Surrogate-model predictions for real and hypothetical materials (not calculations).

ML-r²SCAN run on Sc2ZrGa3 (Pnma), (100) surface finished: work function = 3.81 eV
ML-r²SCAN run on Zr4Fe3B4Pb2 (P-42m), (001) surface finished: work function = 4.50 eV
ML-r²SCAN run on (001) Zr2RhAu3 surface (P4mm) finished: work function = 4.89 eV
ML-r²SCAN run on (100) Cu5Au2Ge surface (I4/mmm) finished: work function = 4.73 eV
ML-r²SCAN run on (120) Nb6CoGa3 surface (Amm2) finished: work function = 4.18 eV
ML-r²SCAN run on (101) Y4Ta3As3C3Se2 surface (P4/mmm) finished: work function = 3.78 eV
ML-r²SCAN run on (221) Mn3Bi5 surface (Cmmm) finished: work function = 4.12 eV
ML-r²SCAN run on (113) ThNiAs2 surface (P4/nmm) finished: work function = 3.91 eV
ML-r²SCAN run on (101) RuPtZn2 surface (P4/mmm) finished: work function = 4.65 eV
ML-r²SCAN run on (10-10) YRh6P4 surface (P-6) finished: work function = 4.20 eV
ML-r²SCAN+rVV10 run on (411) In8Sb3Se17 surface (Im-3m) finished: work function = 5.26 eV
ML-r²SCAN run on (11-20) Ca4Zn2Mo6P surface (R-3m) finished: work function = 3.07 eV
ML-r²SCAN run on (01-12) PdAuTl2 surface (P-3m1) finished: work function = 3.97 eV
ML-r²SCAN run on (001) ScPtIn5 surface (P4/mmm) finished: work function = 4.14 eV
ML-r²SCAN run on (001) SrLaSi10 surface (Pmmm) finished: work function = 2.86 eV
ML-r²SCAN run on Hf5Si3 (P63/mcm), (0001) surface finished: work function = 3.33 eV